Neural-network predictions for possibly hypothetical materials:

Task: estimate the ML-PBEsol result for the (221) surface of LaPd6Al [P4/mmm].
Answer: work function 4.1 eV

Q: What does ML-r2SCAN give for the MnGaSi (105) surface [I4/mmm, #139]?
A: The work function is 4.5 eV.